MnCuSiSe3 in P-1, triclinic / ML-r2SCANh / predicted electronic band gap 1.91 eV
V2NiIr9 intermetallic in P4/mmm, tetragonal, (001) facet / ML-DFT (r2SCAN) / work function φ 4.82 eV
Pt3Ga on SiGe(110) / ML-r2SCAN with HSE06 band edges (remark: this method failed a lab check) / electron Schottky barrier 0.84 eV
Ge0.9375Sn0.0625/Si on Si0.46875Ge0.53125(001) / ML-HSE06+SOC (remark: this method failed a lab check) / conduction band step from Ge0.9375Sn0.0625 to Si -0.64 eV
ZnS (110) contacted by TiB2 / ML-r2SCAN with HSE06 band edges (remark: this method failed a lab check) / electron Schottky barrier 1.24 eV
NbY in contact with a-ZrO2, interfacial oxygen 2 nm⁻² / ML-DFT (r2SCAN) (remark: a learned potential made the glass; this method failed a lab check) / effective gate work function φm,eff 3.52 eV
MnGa7 intermetallic in Imm2, orthorhombic / ML-DFT (r2SCAN) / ΔEf 0.02 eV per atom
titanium tin oxide (TiSn3O8) in Immm, orthorhombic, point defect Cu_Ti / ML-hybrid DFT (HSE06) (remark: further charges may be stable) / (0/−1) defect level above the top of the valence band 0.89 eV